Properties predicted by machine learning for possibly hypothetical materials.

Calculations on RbTl2I3 (Fmm2) with ML-r²SCAN and r²SCAN+rVV10 yield a static ε_r of 12.

Calculations on YB2 (10-10) on top of BaS3 (101) with ML-r²SCAN+rVV10 (remark: this method failed a lab check) yield an interfacial work of separation of 2.9 J/m^2.